Surrogate-model predictions

Formula & Case & Theory & Remark & Transition level above valence band (-1/-2) [eV] \\
\hline
monoclinic HfO2 & Hf_O-Na_Hf pair & ML-predicted HSE06 & shallow levels aren't counted & 4.53 \\